Formula	Theory	Remark	Mean bond length [Å]
a-Se$_{0.69}$Si$_{0.2}$Te$_{0.08}$Zr$_{0.03}$	ML-r2SCAN+rVV10	a learned potential made the glass	2.36
a-Sn$_{0.56}$Ga$_{0.24}$W$_{0.2}$O$_{2.08}$	ML-r2SCAN+rVV10	a learned potential made the glass	1.99
W$_{0.64}$Zr$_{0.19}$Fe$_{0.11}$Ta$_{0.06}$ amorphous alloy	ML-r²SCAN	a learned potential made the glass	2.93
a-Ti$_{0.49}$Ta$_{0.36}$N$_{0.15}$ (ρ = 2.812 g/cm³)	ML-r2SCAN+rVV10	a learned potential made the glass	2.43
a-Ga$_{0.52}$Se$_{0.48}$	ML-r2SCAN+rVV10	a learned potential made the glass	2.46
amorphous Zn57Se26Si13In4 oxide	ML-r2SCAN+rVV10	a learned potential made the glass	1.91
amorphous Ti79Ca21 oxynitride with 37% N	ML-r2SCAN+rVV10	a learned potential made the glass	2.09
a-Si$_{0.52}$Te$_{0.41}$Ge$_{0.07}$	ML-r2SCAN+rVV10	a learned potential made the glass	2.48
a-Ga$_{0.38}$Nb$_{0.36}$Se$_{0.18}$Si$_{0.08}$	ML-r2SCAN+rVV10	a learned potential made the glass	2.68
amorphous Al63O37 oxide	ML-r2SCAN+rVV10	a learned potential made the glass	1.77
a-Se$_{0.38}$Ge$_{0.36}$In$_{0.26}$	ML-r2SCAN+rVV10	a learned potential made the glass	2.62
a-Ga$_{0.43}$In$_{0.23}$Al$_{0.21}$Hf$_{0.13}$O$_{1.57}$	ML-r2SCAN+rVV10	a learned potential made the glass	1.98
amorphous Si52N27Al21 oxynitride with 47% N	ML-r2SCAN+rVV10	a learned potential made the glass	1.74
a-H$_{0.56}$Se$_{0.21}$La$_{0.12}$O$_{0.11}$ (ρ = 2.384 g/cm³)	ML-r2SCAN+rVV10	a learned potential made the glass	2.17
a-Zr$_{0.48}$Si$_{0.28}$B$_{0.16}$Hf$_{0.08}$O$_{1.92}$	ML-r2SCAN+rVV10	a learned potential made the glass	1.94
a-Se$_{0.69}$Si$_{0.19}$Sn$_{0.12}$	ML-r2SCAN+rVV10	a learned potential made the glass	2.41
amorphous aluminum zirconium oxynitride (Al$_{0.92}$Zr$_{0.08}$O$_{0.754}$N$_{0.524}$)	ML-r2SCAN+rVV10	a learned potential made the glass	1.87
a-Hf$_{0.53}$Y$_{0.23}$Sc$_{0.18}$Zr$_{0.06}$O$_{1.8}$	ML-r2SCAN+rVV10	a learned potential made the glass	2.16
Ca$_{0.53}$B$_{0.3}$Co$_{0.17}$ amorphous alloy	ML-r²SCAN	a learned potential made the glass	3.25
a-Al$_{0.58}$Ti$_{0.21}$Hf$_{0.21}$O$_{1.71}$	ML-r2SCAN+rVV10	a learned potential made the glass	1.92
a-BH (atomic ratio B:H = 56:44, ρ = 2.136 g/cm³)	ML-r2SCAN+rVV10	a learned potential made the glass	1.75
a-B$_{0.63}$N$_{0.3}$Ta$_{0.07}$ (ρ = 2.488 g/cm³)	ML-r2SCAN+rVV10	a learned potential made the glass	1.69
a-Al$_{0.49}$Ta$_{0.24}$Ti$_{0.19}$Lu$_{0.08}$O$_{1.84}$	ML-r2SCAN+rVV10	a learned potential made the glass	1.92
Fe$_{0.47}$Co$_{0.33}$Ta$_{0.11}$Ga$_{0.09}$ amorphous alloy	ML-r²SCAN	a learned potential made the glass	2.62